Surrogate-model predictions for real and hypothetical materials:

## cubic UO3(100) with a hexagonal Ti2AlC(0001) overlayer
ML-r2SCAN+rVV10 with HSE06 band edges results
remark: this method failed a lab check
electron injection barrier: 0.4 eV